Machine-learning estimates, not calculations

Task: estimate the ML-estimated r²SCAN+rVV10 result for Rh(001) on YB2(10−11) (aluminium diboride structure) (remark: this method has passed no lab check, and failed one on pairs that react).
Answer: separation work 4.44 J m⁻²

Task: estimate the ML-estimated r²SCAN+rVV10 result for the tetragonal zirconium trialuminide (001)/pyrite-type palladium diantimonide (100) interface.
Answer: ideal work of separation (W_sep) 1.81 J m⁻²

Task: estimate the ML-estimated r²SCAN+rVV10 result for P-3m1 AgScSe2(10-12) on Pna21 ZnSiN2(100).
Answer: ideal work of separation (W_sep) 0.97 J m⁻²

Q: What does ML-estimated r²SCAN+rVV10 give for P-31c Ti6O(0001) on Pm-3m LaB6(111)?
A: The ideal work of separation (W_sep) is 4.05 J m⁻².

Q: What does ML-estimated r²SCAN+rVV10 give for the zinc-blende beryllium telluride (111)A/trigonal lanthanum oxide (01-11) interface?
A: The ideal work of separation (W_sep) is 1.22 J m⁻².

Task: estimate the ML-estimated r²SCAN+rVV10 result for rhodium(001) deposited on Pt-terminated PtCoO2(0001) (remark: this method has passed no lab check, and failed one on pairs that react).
Answer: separation work 5.55 J m⁻²

Q: What does ML-estimated r²SCAN+rVV10 give for the tetragonal lithium hydroxide (001)/orthorhombic Sr2SnS4(010) interface?
A: The ideal work of separation (W_sep) is 0.47 J m⁻².

Q: What does ML-estimated r²SCAN+rVV10 give for Pnma HfSi(210) on Pm-3m HoMg(100)?
A: The ideal work of separation (W_sep) is 2.48 J m⁻².